Estimates, from a fitted model

For each compound: ML-estimated atomic volume [Å³]; ML-estimated highest phonon frequency [THz]; ML-estimated melting temperature [kelvins]; ML-estimated modulus of compression [GPa]
Fe$_{3}$Be$_{6}$Rb$_{5}$O$_{9}$F$_{8}$ is 14.09 30.5 1184 58
BiSnGaO$_{4}$ is 14.63 22.9 1341 82
Gd0.2Tm0.8Pt2 is 18.10 6.96 2294 181
K3YZrF10 is 15.11 16.1 1085 43.0
Cs$_{2}$CuCl$_{3.36}$Br$_{0.64}$ is 32.7 9.50 683 15.7
YGaSiRu$_{2}$ is 16.89 12.1 1738 145
HfCuKO$_{3}$F is 13.59 24.3 1593 90
Ag$_{2}$Zr is 18.51 5.76 1462 114
YbSbCl6 is 28.9 9.74 639 15.5
SnH$_{10}$Cl$_{4}$S$_{5}$ is 16.65 76.2 365 9.8
BaAlBO4 (Pnma) is 13.94 38.8 1758 84
Ga1.93Cu0.07O3 is 10.54 23.4 1950 189
Co$_{2}$Ge$_{2}$Cu is 12.93 9.99 1200 159
H$_{2}$C$_{3}$SN$_{2}$ is 12.70 101 355 8.6
AlNa$_{5}$P$_{2}$O$_{8}$F$_{2}$ is 11.69 35.6 1316 69
SmAlAu is 21.3 8.02 1581 94
Cu$_{2}$V$_{2}$SrO$_{8}$ is 12.98 28.2 1443 63
Co$_{2}$Al$_{8}$Eu is 17.22 12.0 1458 91
MgNa$_{2}$Si (Fm$\bar{3}$m) is 24.1 9.06 997 31.3
Ga$_{4}$PtCe is 18.93 7.09 1317 97
CoV2SO7 is 12.83 33.7 1172 68
Zr0.9Hf0.1 is 23.2 5.10 1903 93
CrLaSiO$_{5}$ is 11.78 28.9 2204 158
NdSeS$_{2}$ is 23.0 11.4 1295 53
Sr2Li2AlV3O12 is 12.51 29.2 1390 76
SP3 is 21.4 17.2 697 18.7
Ir$_{3}$K is 18.18 6.88 1695 143
CuGaNa$_{2}$F$_{7}$ is 12.38 19.1 998 53
In$_{2}$Ti$_{8}$Li$_{4}$O$_{21}$ is 10.66 24.1 1571 144
CsH$_{5}$W$_{2}$N$_{2}$O$_{6}$ is 13.99 78.4 706 19.6
ReNaS$_{4}$ is 22.8 14.6 823 21.2
ErB0.98Si0.02Au is 16.20 16.4 1791 141